Machine-learning estimates for materials that may not exist:

With ML-r²SCAN, we obtain for monoclinic W$_{3}$Zn$_{4}$ [P2/c] an imaginary part of the interband dielectric function at 3 eV of 20.5. With ML-r²SCAN, we obtain for Ni3PtCo4 [Pm] an imaginary part of the interband dielectric function at 3 eV of 14.5. Calculations on Sc3Pd2Si [Cmmm] with ML-r²SCAN yield an imaginary part of the interband dielectric function at 3 eV of 8.5. With ML-r²SCAN, we obtain for tetragonal TiSc$_{3}$N$_{4}$ [P4/mmm] an imaginary part of the interband dielectric function at 3 eV of 7.75. Calculations on orthorhombic In$_{3}$Si$_{6}$Ni$_{10}$Ir$_{5}$ [Immm] with ML-r²SCAN yield an imaginary part of the interband dielectric function at 3 eV of 11.8. With ML-r²SCAN, we obtain for CaPt2Ge3 [C2/m] an imaginary part of the interband dielectric function at 3 eV of 12.4. With ML-r²SCAN, we obtain for orthorhombic RhIrGaAl [Pmmm] an imaginary part of the interband dielectric function at 3 eV of 13.3. With ML-r²SCAN, we obtain for orthorhombic Sc$_{4}$RhAu$_{3}$ [Pmmm] an imaginary part of the interband dielectric function at 3 eV of 7.09.